crystal  symmetry  case  theory  remark  result
KRbYPbCl7(1 0 0)  P-1  from the bulk band edges  ML-r2SCAN+rVV10  -  VBM depth below vacuum 7.02 eV
Ta2WAu  Cmme  -  ML-r2SCAN, quasi-harmonic to first order  -  direction-averaged linear expansion coefficient αL(300 K) computed with the r2SCAN functional 6.9 10⁻⁶/K
Cr2Ag4AsPO12  C2/m  -  ML-HSE06  -  estimated Eg 1.30 eV
C9H5ClN2O2  P3m1  -  ML-r2SCAN  without LO-TO splitting  ω_max(Γ) 3234 1/cm
SbI3(10-11) (R-3) covered by NdCd(110) (Pm-3m)  -  -  ML-r2SCAN+rVV10  this method failed a lab check  work of interfacial separation 1.59 J/m2
Sr3Cu2O4Cl2  I4/mmm  -  ML-r2SCAN+rVV10  -  conduction-band effective mass 0.95 mₑ
interface of AlAs0.5Sb0.5 with In0.0625Al0.6875Ga0.25As0.1875Sb0.8125 on a (001) InP substrate  -  -  ML-HSE06+SOC  this method failed a lab check  band offset CBM(In0.0625Al0.6875Ga0.25As0.1875Sb0.8125) − CBM(AlAs0.5Sb0.5) 0.09 eV
Ca2SiO4  I-42d  -  ML-r2SCAN  -  bulk elastic modulus 98 GPa
amorphous 36Al2O3–56.1TiO2–7.9Ga2O3 (mol%)  -  -  ML-HSE06  a learned potential made the glass  estimated band gap Eg including band-tail states 4.28 eV
Sr3Y(AsO3)3(01-12)  R-3  -  ML-r2SCAN  -  VBM depth below vacuum 5.02 eV
Al0.4375Ga0.5625N/In0.25Al0.75N on GaN(0001)  -  -  ML-HSE06+SOC  this method failed a lab check  band offset CBM(In0.25Al0.75N) − CBM(Al0.4375Ga0.5625N) -0.45 eV
BaLuCo4O7  Cc  -  ML-r2SCAN+U  -  bulk elastic modulus 118 GPa
SrCu2O3  Cmmm  -  ML-r2SCAN  without LO-TO splitting  ω_max(Γ) 601 1/cm
BiAlO3(11-20) (R3c) covered by Ca2ZnN2(001) (I4/mmm)  -  -  ML-r2SCAN+rVV10  this method failed a lab check  work of interfacial separation 1.41 J/m2
V5Ir3Ru4Pt4Rh4  P-3m1  -  ML-r2SCAN, from the Fermi surface  -  mean free-carrier plasma frequency ωpl 4.25 eV
amorphous 62.6Al2O3–30.9MgO–6.5SiO2 (mol%)  -  -  ML-r2SCAN with HSE06's shift  a learned potential made the glass; this method failed a lab check  estimated Tauc band gap 5.31 eV
a-Al2O3 with a Tl3W metal gate  -  -  ML-r2SCAN  a learned potential made the glass  unrelaxed W_sep 0.36 J/m2
CaGe2S3  Immm  -  ML-r2SCAN+rVV10  without LO-TO splitting  ω_max(Γ) 278 1/cm
CdLaAgTe3  P2_1/m  Ag vacancy  ML-HSE06  further charges may be stable  acceptor ionization energy (0/1-) 0.01 eV
RbK2CrF8  P2/m  -  ML-HSE06  -  hole effective mass 12.2 mₑ
CrSnGe2Se6  P-6m2  -  ML-r2SCAN  -  room-temperature resistivity 97 μΩ-cm
Re  Im-3m  dilute-limit Sr incorporation  ML-r2SCAN  -  dissolution energy from the elemental solute 5.37 eV
La6Mn13Bi(0 0 1)  I4/mcm  -  ML-r2SCAN  -  E_ads(O) from r2SCAN -2.89 eV
BaSrTcO5  Pnma  -  ML-r2SCAN  -  heat of formation -2.47 eV per atom